| Crystal | Space group | System | Method | Remark | Result |
|---|---|---|---|---|---|
| melt-quenched amorphous Al<sub>0.87</sub>Ge<sub>0.09</sub>La<sub>0.04</sub>O<sub>1.545</sub> | - | - | ML-r2SCAN+rVV10 | a learned potential made the glass | modulus of elasticity 148 GPa |
| Cu2ZnGeS4 (110)/Ba3SiO5 (112) junction | - | - | ML-r2SCAN+rVV10 with HSE06 band edges | - | valence band discontinuity ΔE<sub>v</sub> (positive if higher in Cu<sub>2</sub>ZnGeS<sub>4</sub>) -0.4 eV |
| PtNi<sub>4</sub>La | #65 | Ni–La antisite pair, charge: 0 | ML-r2SCAN | - | close anti-site pair energy 4.2 eV |
| Zn<sub>2</sub>OSe(110) surface | #122 | from the bulk band edges | ML-HSE06 | - | IP 6.3 eV |
| Y<sub>8</sub>Si<sub>3</sub>PTe<sub>4</sub> | #166 | neutral yttrium vacancy, in the yttrium-rich limit | ML-r2SCAN+rVV10 | - | ΔE<sub>f</sub> 4.5 eV |
| HfV<sub>7</sub>ZnSb<sub>7</sub>Mo<sub>2</sub> | #164 | - | ML-HSE06 | - | estimated energy gap 0.0 eV |
| TiScAsP | #129 | Ti–P antisite pair, charge: 0 | ML-r2SCAN | - | close anti-site pair energy 5.0 eV |
| Fe<sub>4</sub>Cd<sub>3</sub>TiMg<sub>9</sub>O<sub>20</sub> | #12 | neutral titanium vacancy, in the titanium-rich limit | ML-r2SCAN | - | ΔE<sub>f</sub> 13.4 eV |
| In<sub>2</sub>W<sub>2</sub>Ge(010) surface | #164 | - | ML-r2SCAN | - | E<sub>surf</sub> 0.8 J m⁻² |
| YBa<sub>2</sub>SbO<sub>6</sub> | #225 | nitrogen-for-oxygen substitution | ML-HSE06 | further charges may be stable | (0/-1) acceptor level above the valence band 2.2 eV |
| Cmcm ZrSi(001) on I41/amd Mg2NF(001) | - | - | ML-r2SCAN+rVV10 | this method failed a lab check | separation work 1.3 J m⁻² |
| MgSb(110) surface | #61 | - | ML-r2SCAN | - | E<sub>surf</sub> 0.5 J m⁻² |
| GdNdCs<sub>4</sub>I<sub>2</sub>O<sub>12</sub> | #14 | - | ML-HSE06 | 4f levels left out | estimated energy gap 3.9 eV |
| interface of NaTaO<sub>3</sub> with Ba<sub>0.5</sub>Pb<sub>0.5</sub>Hf<sub>0.25</sub>Ge<sub>0.75</sub>O<sub>3</sub>, (001) orientation, at the in-plane lattice constant of LaAlO<sub>3</sub> | - | - | an ML model of a dielectric-dependent hybrid + spin-orbit coupling | this method failed a lab check | conduction band discontinuity ΔE<sub>c</sub> (positive if higher in Ba<sub>0.5</sub>Pb<sub>0.5</sub>Hf<sub>0.25</sub>Ge<sub>0.75</sub>O<sub>3</sub>) -0.1 eV |
| BaSnTeO6 | P-31c | - | ML-r2SCAN | - | incompressibility 94 GPa |
| SnGa<sub>14</sub>MnAs<sub>16</sub>(102) surface | #121 | - | ML-r2SCAN | - | IP 5.1 eV |